Estimated by a model fitted to DFT

Within ML-estimated r2SCAN+rVV10, P63/mmc Ru(0001) on P6422 TaSi2(10-11) is found to have a work of separation (WoS) of 4.5 J m-2.
KDyS<sub>2</sub>(10-14) on BaBiO<sub>3</sub>(10-1) was studied in ML-estimated r2SCAN+rVV10, where its work of separation (WoS) equals 1 J m-2.
AlP(100) on MgIn<sub>2</sub>S<sub>4</sub>(100) was studied in ML-estimated r2SCAN+rVV10, where its work of separation (WoS) equals 2.4 J m-2.
Within ML-estimated r2SCAN+rVV10, P63/mmc Hf(0001) on P42/mnm CoF2(101) (remark: this method failed a lab check: work of separation) is found to have a work of separation (WoS) of 3.1 J m-2.
Sr<sub>2</sub>Sn(100) on MgSiN<sub>2</sub>(010) was studied in ML-estimated r2SCAN+rVV10, where its work of separation (WoS) equals 1.1 J m-2.
Within ML-estimated r2SCAN+rVV10, Ir<sub>4</sub>Si<sub>5</sub>(001) on monoclinic Al<sub>2</sub>O<sub>3</sub>(100) (remark: this method failed a lab check: work of separation) is found to have a work of separation (WoS) of 0.6 J m-2.
Pnma YF3(101) on Fm-3m CeO2(111) was studied in ML-estimated r2SCAN+rVV10, where its work of separation (WoS) equals 0.9 J m-2.
Within ML-estimated r2SCAN+rVV10, HfSiS(001) on ZnAl<sub>2</sub>S<sub>4</sub>(100) (remark: this method failed a lab check: work of separation) is found to have a work of separation (WoS) of 0.4 J m-2.
Within ML-estimated r2SCAN+rVV10, NaScO<sub>2</sub>(0001) on cubic HfO<sub>2</sub>(111) is found to have a work of separation (WoS) of 0.5 J m-2.
NbPd<sub>3</sub>(112) on CoSn<sub>2</sub>(100) was studied in ML-estimated r2SCAN+rVV10, where its work of separation (WoS) equals 2.4 J m-2.
BaNbO<sub>3</sub>(100) on PaAs<sub>2</sub>(001) was studied in ML-estimated r2SCAN+rVV10, where its work of separation (WoS) equals 1.8 J m-2.
Within ML-estimated r2SCAN+rVV10, MnPd(110) on Lu(0001) is found to have a work of separation (WoS) of 3.4 J m-2.
B<sub>6</sub>P(10-11) on LuTaO<sub>4</sub>(010) was studied in ML-estimated r2SCAN+rVV10, where its work of separation (WoS) equals 2 J m-2.
Within ML-estimated r2SCAN+rVV10, SrPd<sub>2</sub>(100) on cubic PbTiO<sub>3</sub>(100) (remark: this method failed a lab check: work of separation) is found to have a work of separation (WoS) of 1.8 J m-2.
Within ML-estimated r2SCAN+rVV10, PrB<sub>6</sub>(111) on Ru<sub>2</sub>Si(010) is found to have a work of separation (WoS) of 2.8 J m-2.
Within ML-estimated r2SCAN+rVV10, Y<sub>3</sub>Ge<sub>4</sub>(001) on Sn(100) is found to have a work of separation (WoS) of 1.4 J m-2.